RbO(011) [Immm] with a LiF(100) [Fm-3m] overlayer; ML-r²SCAN+rVV10 with HSE06 band edges; valence offset (film less substrate) -6.70 eV
TeO2(110) [P41212] with a BaTiO3(010) [Amm2] overlayer; ML-r²SCAN+rVV10 with HSE06 band edges; valence offset (film less substrate) -0.55 eV
ThO2(110) [Fm-3m] with a Te(10-10) [P3121] overlayer; ML-r²SCAN+rVV10 with HSE06 band edges; valence offset (film less substrate) 1.82 eV
MnPS3(001) [C2/m] with a Ba2ZnO3(001) [C2/c] overlayer; ML-r²SCAN+rVV10 with HSE06 band edges; valence offset (film less substrate) 1.02 eV
As2O5(110) [P212121] with a SnO(001) [P4/nmm] overlayer; ML-r²SCAN+rVV10 with HSE06 band edges; valence offset (film less substrate) 2.91 eV
SnNb2O6(100) [C2/c] with a BaZrO3(110) [Pm-3m] overlayer; ML-r²SCAN+rVV10 with HSE06 band edges; valence offset (film less substrate) -1.70 eV
Ge2Sb2Te5(0001) [P-3m1] with a SrMg2As2(0001) [P-3m1] overlayer; ML-r²SCAN+rVV10 with HSE06 band edges; valence offset (film less substrate) 0.23 eV
MoTe2(0001) [P63/mmc] with a BaTiO3(100) [Amm2] overlayer; ML-r²SCAN+rVV10 with HSE06 band edges; valence offset (film less substrate) -1.82 eV